# Surrogate-model predictions (not calculations)

Task: estimate the ML-r2SCAN result for a crystalline HfNbN2 electrode on Al2O3, with 2 interfacial O atoms per nm² (remark: a learned potential made the glass; this method failed a lab check).
Answer: effective metal work function 4.12 eV

Task: estimate the ML-r2SCAN result for a SrTl electrode on Al2O3 (remark: a learned potential made the glass; this method failed a lab check).
Answer: effective metal work function 3.31 eV

Task: estimate the ML-r2SCAN result for crystalline Pt3Tc on amorphous HfO2 with 7 O/nm² between them (remark: a learned potential made the glass; this method failed a lab check).
Answer: effective metal work function 6.04 eV

Q: What does ML-r2SCAN give for an IrSc electrode on SiO2 (remark: a learned potential made the glass; this method failed a lab check)?
A: The effective metal work function is 3.50 eV.

Task: estimate the ML-r2SCAN result for a crystalline ScReC2 electrode on ZrO2, with 7 interfacial O atoms per nm² (remark: a learned potential made the glass; this method failed a lab check).
Answer: effective metal work function 3.83 eV

Task: estimate the ML-r2SCAN result for a Lu3Sn electrode on ZrO2 (remark: a learned potential made the glass; this method failed a lab check).
Answer: effective metal work function 3.56 eV

Task: estimate the ML-r2SCAN result for ZrLa on amorphous SiO2 (remark: a learned potential made the glass; this method failed a lab check).
Answer: effective metal work function 3.14 eV

Task: estimate the ML-r2SCAN result for a largely disordered Ir3La electrode on HfO2 (remark: a learned potential made the glass; this method failed a lab check).
Answer: effective metal work function 3.97 eV

Q: What does ML-r2SCAN give for an Y3Ba electrode on Al2O3 (remark: a learned potential made the glass; this method failed a lab check)?
A: The effective metal work function is 3.28 eV.

Task: estimate the ML-r2SCAN result for a Zr3Sc electrode on SiO2 (remark: a learned potential made the glass; this method failed a lab check).
Answer: effective metal work function 3.52 eV

Task: estimate the ML-r2SCAN result for a Pb3Nb electrode on Al2O3, with 7 interfacial O atoms per nm² (remark: a learned potential made the glass; this method failed a lab check).
Answer: effective metal work function 4.84 eV

Q: What does ML-r2SCAN give for a largely disordered Zn3Os electrode on Al2O3 (remark: a learned potential made the glass; this method failed a lab check)?
A: The effective metal work function is 4.02 eV.